Estimates, from a fitted model

Columns: ML-estimated C44 [GPa]; ML-estimated highest optical mode frequency [cm^-1]
cubic MnSi0.4Ge0.6 [P2_13] = 79 387
SbS [Fm-3m] = 21 242
nickel silver oxide Ni2Ag2O3 = 19 588
cadmium silicide Cd2Si = 33 208
Ba0.018Ca0.102Mn2.43Al1.98Fe0.47Si3O12 = 100 1010
FeBi4Te3Br3O12 = 19 689
Fe3Au = 67 259
Al4Sn3O12 = 100 865
Te0.66S0.34 [P3121] = 27 265
B2Ga2O11V2 = 39 1326
cubic platinum carbide [Fm-3m] = 66 858
intermetallic MnFeMo = 100 316
sodium bismuth sulfide Na2Bi4S7 = 17 265
manganese palladium fluoride MnPd3F10 = 24 622
zirconium hafnium sulfide Zr0.01Hf0.99S2 = 11 332
AlS3 = 15 581
Br2F16Ni3 = 16 666
intermetallic FeAg = 64 226
tetragonal B2HoNi2Os [I4/mmm] = 100 635
Br5Cl3K3Ta = 6.6 300
cobalt nickel oxide Co1.95Ni1.05O4 = 80 659
intermetallic Cr0.59Mo0.41 = 100 307
B2CCo2Y = 60 1079
B0.05Lu0.95Cl3 = 9 399